{"formula": "intermetallic Ba2CuZn7", "sg": "#115", "xc": "ML-r²SCAN", "cohesive energy [eV/atom]": 1.98}